Surrogate-model predictions

Compound & Functional & Remark & Result \\
\hline
Pm-3m YB6(110) on P6/mmm LaCu2(10-11) & estimated r2SCAN+rVV10 & - & separation work 3.1 J/m^2 \\
hexagonal Cr$_2$AlC(10$\bar{1}$0)/cubic GaSb(110) stack & estimated r2SCAN+rVV10 & this method failed a lab check: work of separation & separation work 1.3 J/m^2 \\
Ba2OTe(001) (P4/nmm) on a BaSnF6(01-12) (R-3) substrate & estimated r2SCAN+rVV10 & - & separation work 0.4 J/m^2 \\
Fd-3m LaRh2(110) on P6/mmm ThNi2(10-11) & estimated r2SCAN+rVV10 & - & separation work 3.4 J/m^2 \\
bcc W(110)/trigonal Ag$_2$BaS$_2$(10$\bar{1}$1) stack & estimated r2SCAN+rVV10 & this method failed a lab check: work of separation & separation work 1.7 J/m^2 \\
hexagonal Al$_5$C$_3$N(0001)/rhombohedral ZnSnF$_6$(01$\bar{1}$2) stack & estimated r2SCAN+rVV10 & - & separation work 0.7 J/m^2 \\
cubic YMg(110)/cubic GaP(110) stack & estimated r2SCAN+rVV10 & this method failed a lab check: work of separation & separation work 2.5 J/m^2 \\
rhombohedral B$_{13}$C$_2$(01$\bar{1}$2)/hexagonal K$_3$As(10$\bar{1}$0) stack & estimated r2SCAN+rVV10 & this method failed a lab check: work of separation & separation work 0.9 J/m^2 \\
Al(111) on Sc-ended ScB2(11−21) (aluminium diboride structure) & estimated r2SCAN+rVV10 & this method has passed no lab check, and failed one on pairs that react & ideal work of separation (W$_{sep}$) 2 J/m^2 \\
cubic Ir$_3$Ge$_7$(100)/CrB-type NiB(010) stack & estimated r2SCAN+rVV10 & - & separation work 2.5 J/m^2 \\
tetragonal InGaP$_2$(100) [zincblende (110)]/orthorhombic LiC(011) stack & estimated r2SCAN+rVV10 & - & separation work 0.5 J/m^2 \\
hexagonal Zr(10$\bar{1}$1)/orthorhombic NiSi(111) stack & estimated r2SCAN+rVV10 & - & separation work 4.8 J/m^2 \\
Pnma PtGe(001) on Pnma NiGe(101) & estimated r2SCAN+rVV10 & - & separation work 2.2 J/m^2 \\
Pm-3m LaZn(110) on C2/m Pt3Si(110) & estimated r2SCAN+rVV10 & - & separation work 3.4 J/m^2 \\
hexagonal Hf$_3$Al$_3$C$_5$(0001)/monoclinic Al$_2$O$_3$(100) stack & estimated r2SCAN+rVV10 & this method failed a lab check: work of separation & separation work 1.1 J/m^2 \\
α-Ga(100)/hexagonal Ti(10$\bar{1}$1) stack & estimated r2SCAN+rVV10 & - & separation work 3.4 J/m^2 \\